Surrogate-model predictions

Compound, Space group, Case, Theory, Result
wurtzite AlN, P63mc, As substituting for N adjacent to the I-on-N substitution, ML-predicted HSE06, reaction energy gain for As_N(+2) + I_N(+2) → As_N–I_N(+4) -1.08 eV
ferroelectric orthorhombic HfO2, -, interstitial Be next to interstitial K, ML-predicted HSE06, defect-pair binding energy for Be_i(+2) + K_i(+1) → Be_i–K_i(+3) -0.14 eV
hexagonal La2O3, -, nearest-neighbor pair of molybdenum replacing a lanthanum atom and an iron atom occupying a lanthanum site, ML-estimated HSE06, binding energy of the pair in charge state -1 0.43 eV
hexagonal GaN, -, interstitial Co next to interstitial N, ML-predicted HSE06, association energy for Co_i(+1) + N_i(+1) → Co_i–N_i(+2) 0.46 eV